Estimates, from a fitted model

Table. ML-estimated melting point [kelvin].
CsNi3PdI3Cl6 is 821
CsGa3O5 is 1602
La4GePN2 is 2081
Li2C0.94Zr0.06O3 is 1023
K0.2Cs0.8Cl is 888
platinous bromide is 677
Se3Pt is 1041
Rb3SmBr6 is 1002
LuTl is 1497
cubic Tl2Pb (Fm-3m, no. 225) is 517
CrAg(PTe3)2 is 878
dicobalt trioxide is 1777
K2Si0.03Tc0.97Cl6 is 824
BrF is 250
TiMn6In6 is 1210
Pt3P is 1361
BiTeH is 597
Cs3AlH6 is 743
Ca26Ru8Cl9 is 1081
SrMg2MnGa6Co5 is 1187
EuAgSn3S5 is 1104
InScO3 is 2411
NiRh6 is 1914
Ge11Ir2 is 970
orthorhombic Rb2LaBr5 (Pnma, no. 62) is 897
Hg3Bi8Se3O24 is 1058
Ni3(NbO4)2 is 1879
cubic Rb3PrI6 (Fm-3m, no. 225) is 905
Ni0.93S0.94Te0.06 is 1316
orthorhombic Ge2Ga (Fddd, no. 70) is 545
NdPt0.848Cu0.212As2 is 1540
FeSb is 1295